ML-r2SCAN predicts that the (210) surface of MnRuGe in Pnma has an electron work function of 4.57 eV.

ML-HSE06 predicts that orthorhombic F<sub>4</sub>InY in Pnma has a predicted band gap E<sub>g</sub> of 3.24 eV.

ML-r2SCAN gives the (110) surface plane of tetragonal NbO<sub>4</sub>Sc in I4<sub>1</sub>md a meta-GGA (r2SCAN) adsorption energy for *Cl of 0.65 eV.

ML-r²SCAN with HSE06 band edges predicts that Rh<sub>3</sub>Te<sub>2</sub> deposited on GaAs (001) (remark: this method failed a lab check) has an n-SBH of 0.82 eV.

ML-HSE06+SOC gives the Hg<sub>0.125</sub>Zn<sub>0.6875</sub>Cd<sub>0.1875</sub>S/Si<sub>0.59375</sub>Ge<sub>0.40625</sub> heterojunction (substrate: Ge(001)) (remark: this method failed a lab check) a conduction band offset (Si<sub>0.59375</sub>Ge<sub>0.40625</sub> relative to Hg<sub>0.125</sub>Zn<sub>0.6875</sub>Cd<sub>0.1875</sub>S) of -0.03 eV.

ML-r2SCAN gives trigonal CuIn<sub>3</sub>La<sub>2</sub> in P3m1 a plasma energy of 1.27 eV.

ML-r2SCAN gives triclinic Ga<sub>11</sub>Mo<sub>4</sub> in P-1 a bulk elastic modulus of 137 GPa.

ML-r²SCAN with HSE06's shift predicts that amorphous Ge<sub>0.64</sub>B<sub>0.15</sub>Al<sub>0.13</sub>Ta<sub>0.08</sub>O<sub>1.9</sub> (remark: a learned potential made the glass; this method failed a lab check) has a predicted Tauc bandgap E<sub>g</sub> of 5.10 eV.

ML-HSE06 predicts that the (11-20) surface plane of trigonal InN<sub>2</sub>Y in P-3m1 (from the bulk band edges) has an IP of 4.42 eV.

ML-r2SCAN gives the (111) surface plane of cubic Co<sub>2</sub>Si in Fm-3m an electron work function of 4.65 eV.

ML-r²SCAN+rVV10 predicts that amorphous In<sub>0.73</sub>Ga<sub>0.1</sub>Sn<sub>0.1</sub>Al<sub>0.07</sub>O<sub>1.55</sub> (remark: a learned potential made the glass) has a Young's modulus of 113 GPa.

ML-r²SCAN+rVV10 predicts that the (0001) surface plane of trigonal LiO<sub>2</sub>Tl in P-3m1 has an IP of 6.57 eV.

ML-r2SCAN gives the (101) surface plane of tetragonal AuPt<sub>2</sub> in P4<sub>2</sub>/mnm a surface energy γ of 1.41 J m-2.

ML-r²SCAN, quasi-harmonic to first order predicts that LuHf2ON3 in Cmcm has a r2SCAN-calculated average linear thermal expansivity at T = 300 K of 6.5 ×10⁻⁶ K⁻¹.

ML-r2SCAN predicts that tetragonal CoMnPt<sub>2</sub> in P4/mmm has an E<sub>f</sub> of -0.44 eV per atom.

ML-r²SCAN+rVV10 with HSE06 band edges predicts that 1L-SnS on a VN (100) electrode (remark: this method failed a lab check) has an n-SBH of 0.60 eV.

ML-HSE06 predicts that rhombohedral CoMgSi<sub>62</sub> in R3m has a predicted band gap E<sub>g</sub> of 0.15 eV.

ML-PBEsol gives tetragonal Ni<sub>4</sub>PdRu in I4/mmm an electron-phonon resistivity at 300 K of 7.6 μΩ·cm.

ML-r2SCAN gives the (111) surface of CaCrIn5 in Pmm2 a meta-GGA (r2SCAN) adsorption energy for *S of -1.78 eV.

ML-r²SCAN+rVV10 gives amorphous Ge<sub>20</sub>Se<sub>34</sub>Te<sub>46</sub> (remark: a learned potential made the glass) a formation energy of -0.03 eV per atom.

ML-r²SCAN+rVV10 gives rhombohedral ordered Cr<sub>2</sub>Ta<sub>1.875</sub>Nb<sub>0.125</sub>O<sub>11</sub> in R3m a predicted band gap E<sub>g</sub> of 2.13 eV.

ML-r²SCAN+rVV10 with HSE06 band edges predicts that Pd (111) in contact with YOF (0001) (rhombohedral oxyfluoride structure) has an n-SBH of 3.85 eV.

ML-HSE06 predicts that H at an interstitial site (H<sub>i</sub>) in monoclinic Bi<sub>4</sub>O<sub>12</sub>Ti<sub>3</sub> (remark: further charges may be stable) has a (0/-) acceptor level above the valence band of 3.62 eV.

ML-HSE06 gives the (02-21) surface plane of rhombohedral Ag<sub>3</sub>Al<sub>6</sub>AuSe<sub>11</sub> in R32 (from the bulk band edges) an IP of 6.27 eV.

ML-r²SCAN+rVV10 predicts that monoclinic AgS<sub>3</sub>SrY in C2/m has an elastic shear modulus of 31.6 GPa.

ML-r²SCAN with HSE06 band edges gives TaPd<sub>3</sub> deposited on Si (111), with H segregation (remark: this method failed a lab check) an n-SBH of 0.61 eV.

ML-r²SCAN+rVV10 gives Cmcm HfSi2(010) on I-42d AgInSe2(101) (remark: this method failed a lab check) a work of separation of 1.78 J m-2.

ML-r²SCAN+U predicts that Li4Ga3Fe3Sb2O16 in P1 has an elastic shear modulus of 72 GPa.

ML-r2SCAN predicts that hexagonal BaCsPd<sub>6</sub>Sb<sub>2</sub> in P6/mmm has an E<sub>f</sub> of -0.49 eV per atom.

ML-r²SCAN+rVV10 predicts that amorphous Si<sub>0.76</sub>Mg<sub>0.24</sub>O<sub>x</sub>N<sub>y</sub> (N/(N+O) = 0.34) (remark: a learned potential made the glass) has a Young's modulus of 130 GPa.

ML-r2SCAN predicts that rhombohedral MgS<sub>4</sub>Ti<sub>5</sub> in R-3m has an E<sub>f</sub> of -1.30 eV per atom.

ML-r2SCAN predicts that the neutral Pd vacancy (VPd) in hexagonal AgFe<sub>3</sub>Pd<sub>2</sub> in P6<sub>3</sub> (Pd-rich) has a defect formation enthalpy ΔH<sub>f</sub> of 1.72 eV.